Estimated by a model fitted to DFT

[surrogate HSE06] polar orthorhombic HfO2, Sn_Hf-O_i pair: complex binding energy for total charge 0 = 0.11 eV
[ML-predicted HSE06] alpha-Al2O3 (space group R-3c), interstitial K paired with Ca on the Al sublattice at nearest-neighbour distance (remark: shallow levels aren't counted): ε(+2/+1) referenced to the valence band edge = 0.4 eV
[ML-r2SCAN] In2O3 (space group Ia-3), mobile interstitial C with charge +2, bixbyite: migration barrier = 1.58 eV
[ML-predicted HSE06] 2H-WSe2 (space group P63/mmc), complex of B occupying one W site and Mo on the W sublattice at nearest-neighbour separation: binding energy of the complex formed via B_W(-2) + Mo_W(0) → B_W–Mo_W(-2) = -0.07 eV
[surrogate HSE06] 2H-MoS2, Na_Mo-Nb_Mo complex: association energy for Na_Mo(-2) + Nb_Mo(-1) → Na_Mo–Nb_Mo(-3) = -0.66 eV
[ML-estimated HSE06] rock-salt MgO, Sc_Mg-Zr_Mg pair: binding energy (positive if they attract) (Sc_Mg(+1) + Zr_Mg(+2) → Sc_Mg–Zr_Mg(+3)) = -0.85 eV
[ML-r2SCAN] tetragonal ZrO2, vacancy-mediated Ca_Zr (V_Zr partner) [-6]: long-range migration barrier = 2.98 eV
[estimated HSE06] wurtzite GaN, nearest-neighbour configuration of Li at an interstitial site and C at an interstitial site: charge-neutral pair binding energy = 1.49 eV
[estimated HSE06] diamond, Be on the C site next to a Cl atom at an interstitial site (remark: shallow levels aren't counted): ε(0/-1) − E_V = 2.09 eV
[ML-predicted r2SCAN] SiC (space group P63mc), substitutional Fe on the C sublattice diffusing with a C vacancy [0], 4H: migration barrier = 4.58 eV
[ML-estimated HSE06] beta-Ga2O3, extra, interstitial N atom beside Mo substituting for Ga: binding energy (positive if they attract) (Mo_Ga(+1) + N_i(-1) → Mo_Ga–N_i(0)) = 1.19 eV
[ML-estimated HSE06] wurtzite AlN (space group P63mc), Ni_i interstitial beside an extra, interstitial hydrogen atom (remark: shallow levels aren't counted): +2/+1 transition level relative to the CBM (downward) = 4.15 eV
[ML-HSE06] α-quartz SiO2, Zn on Si's site next to interstitial F: binding energy with pair and constituents neutral = 1.4 eV
[ML-r2SCAN] BeO (space group P63mc), -1 state of mobile interstitial I, wurtzite: rate-limiting migration barrier = 2.07 eV
[surrogate HSE06] HfZrO4 (space group Pc), Ga_Zr-Si_O pair, an ordered alloy: pair binding energy for a Fermi level at the conduction band's bottom = 0.31 eV
[surrogate HSE06] wurtzite ZnO (space group P63mc), Cd-on-Zn substitution immediately neighbouring a single Ba atom replacing Zn (remark: shallow levels aren't counted): +1/0 thermodynamic level (from VBM) = 0.37 eV